Hg$_{2}$SnSiP$_{4}$ (I$\bar{4}$, No. 82) was studied in ML-r²SCAN, where its effective LO phonon energy ħω_LO equals 24.8 meV.

Within ML-r²SCAN, Al$_{4}$SiC$_{4}$ (P6$_{3}$mc, No. 186) is found to have an effective LO phonon energy ħω_LO of 85.7 meV.

K2(OH)Br (P21/m) was studied in ML-r²SCAN, where its effective LO phonon energy ħω_LO equals 28.1 meV.

MgHBr (P4/nmm, No. 129) was studied in ML-r²SCAN, where its effective LO phonon energy ħω_LO equals 52.2 meV.

RaSO$_{3}$ (P2$_{1}$/c, No. 14) was studied in ML-r²SCAN, where its effective LO phonon energy ħω_LO equals 32.4 meV.

Within ML-r2SCAN+rVV10 and r2SCAN, cubic Cs2NaSbCl6 (Fm-3m) is found to have an effective LO phonon energy ħω_LO of 23.8 meV.

LaNbO4 (I41/a) was studied in ML-r²SCAN, where its effective LO phonon energy ħω_LO equals 57.9 meV.

Within ML-r²SCAN, BaInPS (R3m) is found to have an effective LO phonon energy ħω_LO of 30.9 meV.

GeTa2O7 (P21/c) was studied in ML-r²SCAN, where its effective LO phonon energy ħω_LO equals 80.2 meV.

Ca$_{2}$Pt(PO$_{4}$)$_{2}$ (C2/m, No. 12) was studied in ML-r²SCAN, where its effective LO phonon energy ħω_LO equals 50.4 meV.

Within ML-r²SCAN, triclinic disilver dimolybdate is found to have an effective LO phonon energy ħω_LO of 43.0 meV.

Within ML-r²SCAN, Li$_{8}$HfO$_{6}$ (R$\bar{3}$, No. 148) is found to have an effective LO phonon energy ħω_LO of 80.4 meV.

sodium hexafluorotantalate (NaTaF$_{6}$) (R$\bar{3}$, No. 148) was studied in ML-r²SCAN, where its effective LO phonon energy ħω_LO equals 46.1 meV.

Within ML-r2SCAN+rVV10 and r2SCAN, ZnScGaTe$_{3}$S (P1, No. 1) is found to have an effective LO phonon energy ħω_LO of 27.6 meV.

LiAgBi2O7 (P21/m) was studied in ML-r²SCAN, where its effective LO phonon energy ħω_LO equals 48.6 meV.

Within ML-r2SCAN+rVV10 and r2SCAN, KSr6HgBiSb4 (C2/c) is found to have an effective LO phonon energy ħω_LO of 14.9 meV.